Estimates, from a fitted model

# ML-estimated thermal conductivity κ [W/mK]; ML-estimated hardness [GPa]; ML-estimated mean atomic volume [Å³]; ML-estimated melting temperature [K]
Ga₂CuO₄ = 6.2, 10, 10.30, 1599
ScGaNiO₄ = 6.1, 10, 10.83, 2155
NbNiS5 (Cmcm) = 3.56, 4.4, 18.49, 1101
Ga₅AgSe₈ = 1.64, 2.8, 24.5, 1246
Lu3As5O12 = 2.72, 4.4, 14.96, 1217
AlInTe (Pnma, no. 62) = 16.5, 1.7, 28.3, 840
Ag₂ZnAlCl₇ = 0.387, 1.0, 25.4, 517
Li₀.₉₃Ag₀.₀₇InSe₂ = 2.86, 1.7, 25.4, 1163